compound; functional; remark; conduction-band offset (second layer minus the first layer) [eV]
junction between Al0.875Ga0.125As0.625Sb0.375 and GaAs on InP(001); ML-HSE06 + SOC; this method failed a lab check; -0.6